| Compound | Theory | Unrelaxed work of separation W_sep [J/m^2] |
|---|---|---|
| Pd (100)/antimonene monolayer | ML-r²SCAN+rVV10 | 2.37 |
| Sb (0001)/WSi2N4 monolayer | ML-r²SCAN+rVV10 | 0.25 |